Estimates only: a machine-learned model predicted what each named method would give, and no value below is a calculation or measurement. Some random noise has been added.

Property: best-site segregation energy; system: one Sc atom in an interstitial position at the buried interface of Mo3Ge (A15)-covered Si(110) (remark: an idealized interface); ML-estimated r2SCAN value: about -2.7 eV.
Question: For a single W interstitial at the boundary between Si(001) and a film of W (remark: an idealized interface), what is the best-site segregation energy (interface minus semiconductor interior) in ML-estimated r2SCAN? Answer: -3.2 eV.
The value we adopt for the ML-estimated r2SCAN best-site segregation energy (interface minus semiconductor interior) of the O interstitial at the interface of Ge(001) with an overlayer of amorphous La0.6Al0.4O1.5 (remark: an idealized interface; a learned potential made the glass) is -0.3 eV.
Going by ML-estimated r2SCAN, the segregation energy for Ga on a host lattice site at the buried interface of Pb-covered Si(001) (remark: an idealized interface) should be -0.7 eV.
At the ML-estimated r2SCAN level, the minimum segregation energy (interface minus semiconductor interior, at the most favourable site) for the NbSi2/Ge(110) heterointerface hosting an interstitial Hf atom (remark: an idealized interface) is -3.28 eV.
In this work, the interface segregation energy for the Pt7Cu/Si(110) interface with Mn at an interstitial site (remark: an idealized interface) at the ML-estimated r2SCAN level is about -1.8 eV.
For a system consisting of the Ni interstitial at the Si(111) face beneath a layer of VIr (remark: an idealized interface), the ML-estimated r2SCAN bulk-to-interface transfer energy (dopant energy at the best interface site minus that in the semiconductor) is -2.1 eV.
The value we adopt for the ML-estimated r2SCAN segregation energy (best interface site versus semiconductor bulk, negative values favour pile-up) of Ni2Ge on Si(110) with an extra Li atom between lattice sites at the interface (remark: an idealized interface) is -0.7 eV.
Modelling one Ge atom in place of a host Si atom located at the Si(110)/Cu (fcc) boundary (remark: an idealized interface) with ML-estimated r2SCAN, one finds that the dopant segregation energy (best interface site relative to the semiconductor interior, negative if the interface is preferred) is about 0.35 eV.
For the segregation energy (negative when the best interface site is more stable than a site inside the semiconductor) for the W interstitial at the boundary between Si(001) and a film of Tl (remark: an idealized interface), the ML-estimated r2SCAN value is about -0.9 eV.
In this work, the energy of segregation (dopant at the optimal interface site minus dopant in the semiconductor) for the Ni interstitial sitting between the Au (fcc) film and the Si(111) surface (remark: an idealized interface) at the ML-estimated r2SCAN level is -0.80 eV.
Within the ML-estimated r2SCAN approximation, the interface segregation energy (lowest-energy interface site minus semiconductor bulk site) for substitutional Sb on the Si site located at the Si(111)/TiAl3 boundary (remark: an idealized interface) takes the value -1.0 eV.
The ML-estimated r2SCAN prediction for the energy of segregation (dopant at the optimal interface site minus dopant in the semiconductor) of TaGe2 on Si(001) with the In_Si substitutional defect at the interface (remark: an idealized interface) is about -1.57 eV.
The predicted segregation energy (final minus initial energy as the dopant leaves the semiconductor interior for the best interface site) for the Nb5Si3/Ge(111) heterointerface hosting a substitutional Sn atom (remark: an idealized interface), using ML-estimated r2SCAN, is about -0.54 eV.
